| formula | symmetry | method | estimated band gap [eV] |
|---|---|---|---|
| TlZnBr2F | P2_1/m | ML-HSE06 | 4.41 |
| Ca3AlSb3 | Pnma | ML-HSE06 | 0.72 |
| C16H14ClBiO4 | P2_1 | ML-HSE06 | 4.01 |
| Fr2AgAsF6 | Fm-3m | ML-HSE06 | 3.73 |
| K2LiBiBr6 | R3 | ML-HSE06 | 4.22 |
| MgGaHfN3 | R3m | ML-HSE06 | 2.96 |
| C14H26CuO20S2 | P-1 | ML-HSE06 | 3.74 |
| Rb2Hg3Cl8 | C2/m | ML-HSE06 | 4.17 |
| K2Na6Sr3Np3Cu2Te16 | Pm | ML-HSE06 | 0.00 |
| AlTi4Se8 | F-43m | ML-HSE06 | 0.90 |
| LiAuBeSnS4 | Pc | ML-HSE06 | 2.29 |
| Li3Y(BO3)2 | P2_1/c | ML-HSE06 | 6.78 |